compound & symmetry & case & functional & remark & result \\
\hline
CaCo2B & Amm2 & (011) facet & ML-r²SCAN & - & specific surface energy 1.35 J m⁻² \\
a-Ti0.8Dy0.2O1.9/ML MoTe2 insulator-semiconductor interface & - & - & ML-r2SCAN with hybrid band edges & a learned potential made the glass; this method failed a lab check; 4f levels left out & electron barrier height 0.32 eV \\